* ErAuSn(110) [F-43m]/CuGaS2(110) [I-42d] interface: ML-r²SCAN+rVV10 with HSE06 band edges (remark: 4f levels left out) valence offset (film less substrate) 1.11 eV